Read every value below as a machine-learned estimate of what the stated method would give, not as a calculation or measurement. Some random noise has been added.

Result for a layer of Co (0001) on a substrate of WSi2 (001) with 1.1e15 S atoms per square centimetre sandwiched between them (remark: this method has passed no lab check, and failed one on pairs that react), ML-predicted r2SCAN+rVV10 level, relaxed interfacial work of separation: 1.03 J m-2.
If ML-predicted hybrid DFT (HSE06) is used for interstitial Na bound to a cluster of four As substituted next to a vacancy in Si (silicon) (remark: all defects neutral), the resulting stepwise interstitial binding energy is about 2.31 eV.
The value we adopt for the ML-predicted hybrid DFT (HSE06) cluster binding energy (isolated neutral vacancy and dopants minus the neutral cluster) of a monovacancy with two Sn and one Mg substituted in its first shell in Si is 3.9 eV.
Within the ML-predicted DFT (r2SCAN) approximation, the relaxed separation energy per unit area for an overlayer of Nb (110) on Mo2C (111) with C at a dose of 5.1e14 cm^-2 at the buried interface (remark: not checked against measurements) takes the value about 4.0 J m-2.
The ML-predicted DFT (r2SCAN) prediction for the relaxed separation work of the Ag (001)-on-MoB2 (10-14) interface carrying B at 11.4 atoms per nm² (remark: not checked against measurements) is 1.6 J m-2.
Property: relaxed adhesion energy (work per area to split the interface, minimized over which surface keeps the impurity); system: Sb (0001) on W2B (101) with F at 11.8 atoms per nm² trapped beneath the film (remark: this method has passed no lab check, and failed one on pairs that react); ML-predicted r2SCAN+rVV10 value: 0.38 J m-2.
Modelling the TiN (001)/rutile-type TiO2 (100) interface with 9.9 B atoms per square nanometre (remark: this method failed a lab check: a work of adhesion's change between two substrates) with ML-predicted r2SCAN+rVV10, one finds that the impurity-modified work of separation is 0.9 J m-2.
In this work, the interfacial work of separation for the Sn (100)/LiTaO3 (10-10) junction incorporating an amount of B equivalent to 2/3 ML (remark: this method failed a lab check: a work of adhesion's change between two substrates) at the ML-predicted r2SCAN+rVV10 level is 0.9 J m-2.
The short answer is that the ML-predicted DFT (r2SCAN) segregation energy (energy change on moving the dopant from inside the semiconductor to its most stable interface site) for the Pd_i defect at the interface between amorphous La0.6Al0.4O1.5 and Ge (001) (remark: an idealized interface; a learned potential made the glass) is about -0.60 eV.
The binding energy (positive if they attract) (between neutral defects) that ML-predicted hybrid DFT (HSE06) assigns to an interstitial platinum atom adjacent to a bismuth-on-oxygen substitution (Ptᵢ–Bi_{O}) in rutile SnO₂ (P4₂/mnm) is 2.95 eV.
ML-predicted DFT (r2SCAN) relaxed separation work (lower of the values for leaving the impurity on the film or on the substrate) for Bi (0001)/V-terminated VB2 (0001) with 0.57 ML of Cl between film and substrate (remark: not checked against measurements): 1.0 J m-2.
For a system consisting of Cl on O's site next to interstitial B in rutile SnO2 (P42/mnm), the ML-predicted hybrid DFT (HSE06) association energy (neutral pair from neutral constituents, isolated defects minus complex) is about -1.00 eV.
The ML-predicted hybrid DFT (HSE06) value of the association energy (neutral defects, energy cost of separating the pair) for the Au_{Ge}–Nbᵢ center in α-Ge is about 2.0 eV.
According to ML-predicted hybrid DFT (HSE06), the binding energy (positive if they attract) (between neutral defects) for a defect pair of the Ni interstitial and a substitutional vanadium impurity in Ge equals about 0.9 eV.
The short answer is that the ML-predicted hybrid DFT (HSE06) neutral-interstitial binding energy for the complex formed when an extra S atom between lattice sites joins the vacancy-dopant cluster InV in Ge (germanium) is about 3.5 eV.
